Approximate values from a learned model (not first-principles results).

In₂SnO₄ (Fd3̄m, no. 227)
functional: ML-r2SCAN
estimated direct band gap: 1.7 eV

CdZn₃S₄ (P4̄3m, no. 215)
functional: ML-GW (G₀W₀@r2SCAN)
estimated direct band gap: 3.3 eV

ZnAlIO₆ (P312, no. 149)
functional: ML-HSE06
estimated direct band gap: 3.9 eV

K₂Li₂SiTe₄ (P4̄m2, no. 115)
functional: ML-HSE06
estimated direct band gap: 1.7 eV

C₁₃H₁₀FN₃OS (P1̄, no. 2)
functional: ML-r2SCAN+rVV10
estimated direct band gap: 2.8 eV

V₃Sn₃AsSe₆S₅ (P1̄, no. 2)
functional: ML-r2SCAN+rVV10
estimated direct band gap: 0.5 eV

Sc₂Se₉ (P1̄, no. 2)
functional: ML-HSE06
estimated direct band gap: 1.6 eV

MgSiO₂(CO₃) (Pc, no. 7)
functional: ML-HSE06
estimated direct band gap: 7.0 eV

Ba₄SrTiNb₂O₁₂ (R3̄m, no. 166)
functional: ML-HSE06
estimated direct band gap: 4.1 eV

Rb₄Ga₂S₅ (P2₁2₁2₁, no. 19)
functional: ML-HSE06
estimated direct band gap: 3.9 eV

SrCaMgTeO₆ (P2₁/c, no. 14)
functional: ML-HSE06
estimated direct band gap: 5.1 eV

SbInO2(OH)2 (Cm)
functional: ML-HSE06
estimated direct band gap: 4.1 eV

antifluorite Na₂O
functional: ML-r2SCAN+rVV10
estimated direct band gap: 2.7 eV

Cs₃Li₂UTe₄SeS₃ (P1̄, no. 2)
functional: ML-r2SCAN+rVV10
estimated direct band gap: 0.7 eV

Sr₂Ca₃Si₂N₆ (C2/c, no. 15)
functional: ML-r2SCAN
estimated direct band gap: 2.7 eV

K3Nb7O19 (P63/m)
functional: ML-r2SCAN+rVV10
estimated direct band gap: 3.0 eV

Co₂CuAgS₄ (P6₃/mmc, no. 194)
functional: ML-HSE06
estimated direct band gap: 2.1 eV

Sr₃GaSb₃ (Pnma, no. 62)
functional: ML-r2SCAN+rVV10
estimated direct band gap: 0.4 eV

NaSc2GaS5 (Cmc21)
functional: ML-HSE06
estimated direct band gap: 2.8 eV

C14H6Mg4O7 (P21)
functional: ML-HSE06
estimated direct band gap: 3.9 eV

MgIn2SiP4 (I-42m)
functional: ML-r2SCAN
estimated direct band gap: 1.9 eV

Sr₂AgAsAt₂ (R3̄m, no. 166)
functional: ML-r2SCAN+rVV10
estimated direct band gap: 1.2 eV

NaCu7In8S16 (I-4)
functional: ML-HSE06
estimated direct band gap: 1.3 eV

Li₅CrO₄ (P2/m, no. 10)
functional: ML-r2SCAN+U
estimated direct band gap: 3.4 eV

Li₂SMg₂Cl₄ (I4/m, no. 87)
functional: ML-HSE06
estimated direct band gap: 5.6 eV

Li₃Mg₃Hf₇TaN₁₄ (R3, no. 146)
functional: ML-PBEsol
estimated direct band gap: 1.4 eV

C9H10ClAtO (P-1)
functional: ML-r2SCAN+rVV10
estimated direct band gap: 3.2 eV

Cd₂HfF₈ (I222, no. 23)
functional: ML-r2SCAN
estimated direct band gap: 5.1 eV

Bi₂MgZrO₆ (R3, no. 146)
functional: ML-HSE06
estimated direct band gap: 4.4 eV

TlTe₂AtO₈ (C2/m, no. 12)
functional: ML-r2SCAN
estimated direct band gap: 2.0 eV

W₃SiN₆ (P2₁, no. 4)
functional: ML-r2SCAN
estimated direct band gap: 0.6 eV

K₂Li₃GaO₄ (P2₁/c, no. 14)
functional: ML-r2SCAN+U
estimated direct band gap: 4.4 eV